Machine-learning estimates, not calculations

Po(100) (Pm-3m)/HfSiO$_{4}$(110) (I4$_{1}$/amd) interface
functional: estimated r²SCAN+rVV10
remark: this method failed a lab check: work of separation
work of separation: 0.4 J/m²

Hf$_{3}$Te$_{2}$(001) (I4/mmm)/TiIr$_{3}$(110) (Pm-3m) interface
functional: estimated r²SCAN+rVV10
work of separation: 2.2 J/m²

Pnma MoGe2(001) on P63/mmc Os(0001)
functional: estimated r²SCAN+rVV10
work of separation: 4.2 J/m²

Au(111) deposited on Li$_{2}$CO$_{3}$(001)
functional: estimated r²SCAN+rVV10
remark: this method failed a lab check: a work of adhesion's change between two substrates
work of separation: 0.4 J/m²

ZnTe(110) (F-43m)/CaB$_{2}$O$_{4}$(001) (Pbcn) interface
functional: estimated r²SCAN+rVV10
work of separation: 0.4 J/m²

Ca$_{3}$WO$_{6}$(010) (P2$_{1}$/c)/Sr$_{2}$B$_{2}$O$_{5}$(001) (P2$_{1}$/c) interface
functional: estimated r²SCAN+rVV10
work of separation: 1.3 J/m²

PdCu$_{3}$(110) (Pm-3m)/SnSe(100) (Pnma) interface
functional: estimated r²SCAN+rVV10
remark: this method failed a lab check: work of separation
work of separation: 1.6 J/m²

Cu(111) (Fm-3m)/Ta$_{4}$N$_{5}$(001) (I4/m) interface
functional: estimated r²SCAN+rVV10
work of separation: 2 J/m²

TaNi$_{2}$(110) (I4/mmm)/HfN(100) (Fm-3m) interface
functional: estimated r²SCAN+rVV10
work of separation: 3.2 J/m²

YGa$_{2}$(0001) (P6/mmm)/HfMo$_{2}$(100) (Fd-3m) interface
functional: estimated r²SCAN+rVV10
work of separation: 3.6 J/m²

P63/mmc C(0001) on I-4 Ni3P(110)
functional: estimated r²SCAN+rVV10
work of separation: 0.4 J/m²

CrB(010) (Cmcm)/TiB$_{2}$(10-12) (P6/mmm) interface
functional: estimated r²SCAN+rVV10
work of separation: 4.4 J/m²

R-3c LaCuO3(10-14) on Pm-3m Ba3SnO(110)
functional: estimated r²SCAN+rVV10
work of separation: 1.8 J/m²

Fm-3m GeTe(100) on I-42d CdSiAs2(101)
functional: estimated r²SCAN+rVV10
work of separation: 0.4 J/m²

NiSi$_{2}$(110) (Fm-3m)/PaAs(100) (Fm-3m) interface
functional: estimated r²SCAN+rVV10
work of separation: 1.8 J/m²

V$_{3}$Si(110) (Pm-3n)/HoHg(100) (Pm-3m) interface
functional: estimated r²SCAN+rVV10
work of separation: 3.4 J/m²

MgNb$_{2}$O$_{6}$(010) (Pbcn)/SiO$_{2}$(10-11) (P3$_{2}$21) interface
functional: estimated r²SCAN+rVV10
work of separation: 2.4 J/m²

Pnma SrZnO2(001) on P63/mmc BN(0001)
functional: estimated r²SCAN+rVV10
work of separation: 0.6 J/m²

ScPtSb(100) (F-43m)/AgInTe$_{2}$(001) (I-42d) interface
functional: estimated r²SCAN+rVV10
work of separation: 1.4 J/m²

TiC(100) (Fm-3m)/ZrTe$_{3}$(001) (P2$_{1}$/m) interface
functional: estimated r²SCAN+rVV10
work of separation: 0.6 J/m²

BaMg$_{2}$Sb$_{2}$(10-11) (P-3m1)/SiO$_{2}$(101) (I-42d) interface
functional: estimated r²SCAN+rVV10
work of separation: 1.6 J/m²

P-62m Pt2Ge(10-11) on R-3m SrZrN2(10-14)
functional: estimated r²SCAN+rVV10
remark: this method failed a lab check: work of separation
work of separation: 2 J/m²

HfSi(001) (Pnma)/RuAl(110) (Pm-3m) interface
functional: estimated r²SCAN+rVV10
work of separation: 3.7 J/m²

Fe$_{3}$O$_{4}$(100) (Fd-3m)/Cu$_{2}$O(110) (Pn-3m) interface
functional: estimated r²SCAN+rVV10
remark: this method failed a lab check: work of separation
work of separation: 1.5 J/m²

I41md TaP(103) on Fm-3m PrH2(110)
functional: estimated r²SCAN+rVV10
work of separation: 1.7 J/m²

FeAl$_{3}$Si$_{2}$(100) (Pbcn)/GaO$_{2}$H(100) (Pnma) interface
functional: estimated r²SCAN+rVV10
remark: this method failed a lab check: work of separation
work of separation: 1.2 J/m²

KNbO$_{3}$(010) (Amm2)/AlF$_{3}$(11-20) (R-3c) interface
functional: estimated r²SCAN+rVV10
work of separation: 1.3 J/m²

CuPd(110) deposited on Mo-terminated Mo$_{3}$Si(001)
functional: estimated r²SCAN+rVV10
remark: this method has passed no lab check, and failed one on pairs that react
work of separation: 3.7 J/m²

NiB(010) (Cmcm)/ZrO$_{2}$(110) (Pca2$_{1}$) interface
functional: estimated r²SCAN+rVV10
remark: this method failed a lab check: work of separation
work of separation: 1.2 J/m²

Pm-3m ThTe(110) on Pnma MoO3(100)
functional: estimated r²SCAN+rVV10
remark: this method failed a lab check: work of separation
work of separation: 2.6 J/m²

Ta(111) (Im-3m)/PbF$_{2}$(111) (Fm-3m) interface
functional: estimated r²SCAN+rVV10
remark: this method failed a lab check: work of separation
work of separation: 1.7 J/m²

PrMg$_{2}$(110) (Fd-3m)/TmNiSb(110) (F-43m) interface
functional: estimated r²SCAN+rVV10
remark: this method failed a lab check: work of separation
work of separation: 2.1 J/m²